Machine-learning estimates, not calculations

| Crystal | Method | Separation work [J/m^2] |
|---|---|---|
| LaAlO3 (0001) (R-3c) on top of YAlO3 (110) (Pnma) | ML-r2SCAN+rVV10 | 4.3 |